Estimated by a model fitted to DFT

* tetragonal GeO₂(110)/rhombohedral MoS₂(0001) interface: ML-estimated r2SCAN+rVV10 interface separation energy 0.37 J/m²
* Pbcn BiVO4(010) on Fm-3m SrCl2(110): ML-estimated r2SCAN+rVV10 interface separation energy 0.62 J/m²
* La(111) on Si-ended Mo3Si(110) (A15 structure): ML-estimated r2SCAN+rVV10 (remark: this method has passed no lab check, and failed one on pairs that react) work of interfacial separation per unit area 2.88 J/m²
* Au(111)/YAlO₃(100): ML-estimated r2SCAN+rVV10 (remark: this method failed a lab check: a work of adhesion's change between two substrates) work of interfacial separation per unit area 0.98 J/m²
* LiGa(111)/V₃Ge(111) interface: ML-estimated r2SCAN+rVV10 interface separation energy 2.29 J/m²
* MoGe₂(001)/Ni₃Sn₄(100) interface: ML-estimated r2SCAN+rVV10 interface separation energy 2.8 J/m²
* NbP(001)/Ca₃BiN(100) interface: ML-estimated r2SCAN+rVV10 (remark: this method failed a lab check: work of separation) interface separation energy 2.01 J/m²
* TiGa₃(001)/ThOSe(001) interface: ML-estimated r2SCAN+rVV10 (remark: this method failed a lab check: work of separation) interface separation energy 0.8 J/m²
* Im-3m K(100) on Fm-3m LaS(100): ML-estimated r2SCAN+rVV10 interface separation energy 0.27 J/m²
* Cmce P(010) on R-3m MgAl2Se4(0001): ML-estimated r2SCAN+rVV10 interface separation energy 0.23 J/m²
* Fm-3m Ir(111) on Pnma SrV2O6(100): ML-estimated r2SCAN+rVV10 (remark: this method failed a lab check: work of separation) interface separation energy 0.74 J/m²
* PdTe(0001)/GaAs(111)A interface: ML-estimated r2SCAN+rVV10 (remark: this method failed a lab check: work of separation) interface separation energy 1.63 J/m²
* CaO(100)/Tl₂PtCl₆(110) interface: ML-estimated r2SCAN+rVV10 interface separation energy 0.38 J/m²
* Ag₂O₃(010)/WO₃(001) interface: ML-estimated r2SCAN+rVV10 interface separation energy 0.66 J/m²
* LiPb(101̄1)/ZnTiO₃(101̄4) interface: ML-estimated r2SCAN+rVV10 (remark: this method failed a lab check: work of separation) interface separation energy 1.27 J/m²
* WC(101̄1)/CuGaSe₂(110) interface: ML-estimated r2SCAN+rVV10 (remark: this method failed a lab check: work of separation) interface separation energy 2.17 J/m²